Source of all values: a machine-learned model estimating the named method's output, not calculations or measurements. Some random noise has been added.

The ML-HSE06 result for the pairing energy (isolated neutral defects minus neutral pair, positive if bound) of a defect pair in zinc-blende InP with Bi occupying one In site next to Sb substituting for In is 0.6 eV.
With the ML-HSE06 functional, the defect binding energy (pair and separate parts all uncharged, positive means bound) for the Zr_i defect in the first coordination shell of Sb occupying one O site in cuprite Cu2O works out to 2.12 eV.
With ML-HSE06, the neutral binding energy (referenced to the two isolated neutral defects, positive if pairing is favoured) for the 1NN complex of a single Cu interstitial with the O interstitial in zinc-blende BAs is 1.1 eV.
Next is a complex of the W interstitial and substitutional P on the B site at nearest-neighbour separation in BN (P63/mmc), where ML-HSE06 puts the pair binding energy (energy of the isolated neutral defects minus that of the neutral pair) at 2.1 eV.
Question: For H on the O sublattice as a nearest neighbour of Ba on the Sn sublattice in rutile SnO2, what is the pairing energy (isolated neutral defects minus neutral pair, positive if bound) in ML-HSE06? Answer: about 2.01 eV.
